Surrogate-model predictions

Fm-3m TaC(100) on R-3m RbLaS2(10-14); ML-estimated r2SCAN+rVV10 (remark: this method failed a lab check: work of separation); interface separation energy 0.73 J m⁻²
P63/mmc Nb2AlC(0001) on R-3m MoB2(10-14); ML-estimated r2SCAN+rVV10; interface separation energy 5.07 J m⁻²
Ag2O(110)/NaCl(110) junction; ML-estimated r2SCAN+rVV10; interface separation energy 0.77 J m⁻²
KHgF3(110)/InGaP2(112) [zincblende (110)] junction; ML-estimated r2SCAN+rVV10; interface separation energy 1.63 J m⁻²
P-6m2 MoP(10-10) on Im-3m Li(111); ML-estimated r2SCAN+rVV10; interface separation energy 2.47 J m⁻²
P63mc MoN(10-10) on Fm-3m Pt(110); ML-estimated r2SCAN+rVV10; interface separation energy 3.87 J m⁻²
Nb5Ge3(110)/SrMg(110) junction; ML-estimated r2SCAN+rVV10; interface separation energy 2.02 J m⁻²
Pbcn MgNb2O6(010) on I-42d SiO2(100); ML-estimated r2SCAN+rVV10; interface separation energy 1.56 J m⁻²
Pm-3m VRh3(110) on P-3m1 CaI2(0001); ML-estimated r2SCAN+rVV10 (remark: this method failed a lab check: work of separation); interface separation energy 0.75 J m⁻²
Ag3Sn(001)/Sr3Sn2O7(100) junction; ML-estimated r2SCAN+rVV10 (remark: this method failed a lab check: work of separation); interface separation energy 0.68 J m⁻²
IrO2(110)/TaIrTe4(001) junction; ML-estimated r2SCAN+rVV10; interface separation energy 0.83 J m⁻²
Ag(001) on a CaWO4(112) substrate; ML-estimated r2SCAN+rVV10 (remark: this method failed a lab check: a work of adhesion's change between two substrates); work of interfacial separation per unit area 0.62 J m⁻²
I4/m Hf5Te4(110) on Imma BaAg2(011); ML-estimated r2SCAN+rVV10; interface separation energy 0.88 J m⁻²
PtP2(110)/CsPbCl3(110) junction; ML-estimated r2SCAN+rVV10; interface separation energy 0.64 J m⁻²
HfC(100)/PbTe(100) junction; ML-estimated r2SCAN+rVV10 (remark: this method failed a lab check: work of separation); interface separation energy 0.78 J m⁻²
MgPd(110)/VRh3(100) junction; ML-estimated r2SCAN+rVV10; interface separation energy 3.46 J m⁻²
Os(0001)/Pt2Te3(0001) junction; ML-estimated r2SCAN+rVV10; interface separation energy 1.8 J m⁻²
P41212 Ti5Si4(001) on P2/c MgWO4(010); ML-estimated r2SCAN+rVV10 (remark: this method failed a lab check: work of separation); interface separation energy 1.67 J m⁻²
P-6m2 WN(10-12) on P6/mmm SrAg5(10-10); ML-estimated r2SCAN+rVV10; interface separation energy 2.73 J m⁻²
SnO2(110)/BaZrN2(001) junction; ML-estimated r2SCAN+rVV10; interface separation energy 1.32 J m⁻²
P-62m TaN(11-20) on I4/mmm Sr4As2O(101); ML-estimated r2SCAN+rVV10 (remark: this method failed a lab check: work of separation); interface separation energy 1.13 J m⁻²
PdTe(0001)/CuGaTe2(110) junction; ML-estimated r2SCAN+rVV10 (remark: this method failed a lab check: work of separation); interface separation energy 0.95 J m⁻²
CsF(100)/InN(11-20) junction; ML-estimated r2SCAN+rVV10; interface separation energy 0.85 J m⁻²
HoTe(100)/VIr3(100) junction; ML-estimated r2SCAN+rVV10; interface separation energy 3 J m⁻²